- a-AlO1.29N0.14/Ge interface: ML-r²SCAN with hybrid band edges (remark: a learned potential made the glass; this method failed a lab check) conduction band offset (Al1O1.29N0.14 relative to Ge) 2.6 eV
- a-In0.6Y0.4O0.91N0.39/InGaP2 interface: ML-r²SCAN with hybrid band edges (remark: a learned potential made the glass; this method failed a lab check) conduction band offset (In0.6Y0.4O0.91N0.39 relative to InGaP2) -0.6 eV
- a-Zr0.7Ti0.3O2/GaN interface: ML-r²SCAN with hybrid band edges (remark: a learned potential made the glass; this method failed a lab check) conduction band offset (Zr0.7Ti0.3O2 relative to GaN) 1.0 eV
- a-Si0.9P0.1O2.05/InP interface: ML-r²SCAN with hybrid band edges (remark: a learned potential made the glass; this method failed a lab check) conduction band offset (Si0.9P0.1O2.05 relative to InP) 4.4 eV
- a-Hf0.6Ti0.4O2/GaAs interface: ML-r²SCAN with hybrid band edges (remark: a learned potential made the glass; this method failed a lab check) conduction band offset (Hf0.6Ti0.4O2 relative to GaAs) 1.2 eV
- a-Si0.7Tb0.3O1.85/GaN interface: ML-r²SCAN with hybrid band edges (remark: a learned potential made the glass; this method failed a lab check; 4f levels left out) conduction band offset (Si0.7Tb0.3O1.85 relative to GaN) 3.3 eV
- amorphous Al0.9Si0.1O1.55 on Ga2AsP: ML-r²SCAN with hybrid band edges (remark: a learned potential made the glass; this method failed a lab check) conduction band offset (Al0.9Si0.1O1.55 relative to Ga2AsP) 2.1 eV
- a-SrSiO3/GaN interface: ML-r²SCAN with hybrid band edges (remark: a learned potential made the glass; this method failed a lab check) conduction band offset (SrSiO3 relative to GaN) 2.6 eV
- a-Hf0.8Sr0.2O1.1N0.47/ML MoS2 interface: ML-r²SCAN with hybrid band edges (remark: a learned potential made the glass; this method failed a lab check) conduction band offset (Hf0.8Sr0.2O1.1N0.47 relative to MoS2) 2.6 eV
- amorphous Ta0.7Si0.3O2.35 on Ge: ML-r²SCAN with hybrid band edges (remark: a learned potential made the glass; this method failed a lab check) conduction band offset (Ta0.7Si0.3O2.35 relative to Ge) 1.9 eV
- a-Al0.9P0.1O1.6/InAs interface: ML-r²SCAN with hybrid band edges (remark: a learned potential made the glass; this method failed a lab check) conduction band offset (Al0.9P0.1O1.6 relative to InAs) 3.9 eV
- a-Mg0.6Hf0.4O1.4/GaN interface: ML-r²SCAN with hybrid band edges (remark: a learned potential made the glass; this method failed a lab check) conduction band offset (Mg0.6Hf0.4O1.4 relative to GaN) 1.6 eV
- a-Sn0.8Si0.2O2/4H-SiC interface: ML-r²SCAN with hybrid band edges (remark: a learned potential made the glass; this method failed a lab check) conduction band offset (Sn0.8Si0.2O2 relative to 4H-SiC) -1.6 eV
- a-Zr0.8Si0.2O2/ML WS2 interface: ML-r²SCAN with hybrid band edges (remark: a learned potential made the glass; this method failed a lab check) conduction band offset (Zr0.8Si0.2O2 relative to WS2) 1.5 eV
- a-Tb0.5Sr0.5O0.91N0.23/Si interface: ML-r²SCAN with hybrid band edges (remark: a learned potential made the glass; this method failed a lab check; 4f levels left out) conduction band offset (Tb0.5Sr0.5O0.91N0.23 relative to Si) 0.8 eV
- a-Si0.9Lu0.1O1.95/Ge7Sn interface: ML-r²SCAN with hybrid band edges (remark: a learned potential made the glass; this method failed a lab check) conduction band offset (Si0.9Lu0.1O1.95 relative to Ge7Sn) 4.4 eV
- a-Ti0.8Si0.2O2/GaAs interface: ML-r²SCAN with hybrid band edges (remark: a learned potential made the glass; this method failed a lab check) conduction band offset (Ti0.8Si0.2O2 relative to GaAs) 0.9 eV
- a-Al0.6Nd0.4O1.09N0.27/SiGe interface: ML-r²SCAN with hybrid band edges (remark: a learned potential made the glass; this method failed a lab check; 4f levels left out) conduction band offset (Al0.6Nd0.4O1.09N0.27 relative to SiGe) 1.9 eV
- a-Sn0.8Ga0.2O1.9/Ge interface: ML-r²SCAN with hybrid band edges (remark: a learned potential made the glass; this method failed a lab check) conduction band offset (Sn0.8Ga0.2O1.9 relative to Ge) -0.6 eV
- a-Zn0.6Yb0.4O1.2/4H-SiC interface: ML-r²SCAN with hybrid band edges (remark: a learned potential made the glass; this method failed a lab check) conduction band offset (Zn0.6Yb0.4O1.2 relative to 4H-SiC) -1.0 eV
- a-Nd0.6B0.4O1.09N0.27/SiGe interface: ML-r²SCAN with hybrid band edges (remark: a learned potential made the glass; this method failed a lab check; 4f levels left out) conduction band offset (Nd0.6B0.4O1.09N0.27 relative to SiGe) 2.2 eV
- amorphous Hf0.7In0.3O1.85 on GaN: ML-r²SCAN with hybrid band edges (remark: a learned potential made the glass; this method failed a lab check) conduction band offset (Hf0.7In0.3O1.85 relative to GaN) 0.5 eV
- amorphous La0.8Si0.2O1.6 on monolayer WS2: ML-r²SCAN with hybrid band edges (remark: a learned potential made the glass; this method failed a lab check) conduction band offset (La0.8Si0.2O1.6 relative to WS2) 3.5 eV
- a-B0.6Si0.4O1.7/Ga2AsP interface: ML-r²SCAN with hybrid band edges (remark: a learned potential made the glass; this method failed a lab check) conduction band offset (B0.6Si0.4O1.7 relative to Ga2AsP) 3.9 eV
- amorphous Lu0.6Zr0.4O1.7 on GaN: ML-r²SCAN with hybrid band edges (remark: a learned potential made the glass; this method failed a lab check) conduction band offset (Lu0.6Zr0.4O1.7 relative to GaN) 1.5 eV
- amorphous Sc0.7Si0.3O1.65 on monolayer MoS2: ML-r²SCAN with hybrid band edges (remark: a learned potential made the glass; this method failed a lab check) conduction band offset (Sc0.7Si0.3O1.65 relative to MoS2) 2.7 eV
- amorphous Pr0.9Be0.1O1.45 on 4H-SiC: ML-r²SCAN with hybrid band edges (remark: a learned potential made the glass; this method failed a lab check; 4f levels left out) conduction band offset (Pr0.9Be0.1O1.45 relative to 4H-SiC) 0.0 eV
- a-Nd0.7Dy0.3O1.5/GaN interface: ML-r²SCAN with hybrid band edges (remark: a learned potential made the glass; this method failed a lab check; 4f levels left out) conduction band offset (Nd0.7Dy0.3O1.5 relative to GaN) 1.3 eV
- a-Si0.8La0.2O1.16N0.5/ML WSe2 interface: ML-r²SCAN with hybrid band edges (remark: a learned potential made the glass; this method failed a lab check) conduction band offset (Si0.8La0.2O1.16N0.5 relative to WSe2) 1.9 eV
- a-Tm0.9La0.1O1.5/GaN interface: ML-r²SCAN with hybrid band edges (remark: a learned potential made the glass; this method failed a lab check; 4f levels left out) conduction band offset (Tm0.9La0.1O1.5 relative to GaN) 1.4 eV
- amorphous Tm2O3 on GaN: ML-r²SCAN with hybrid band edges (remark: a learned potential made the glass; this method failed a lab check; 4f levels left out) conduction band offset (Tm2O3 relative to GaN) 1.3 eV
- a-Hf0.6Ti0.4O2/GaN interface: ML-r²SCAN with hybrid band edges (remark: a learned potential made the glass; this method failed a lab check) conduction band offset (Hf0.6Ti0.4O2 relative to GaN) 1.1 eV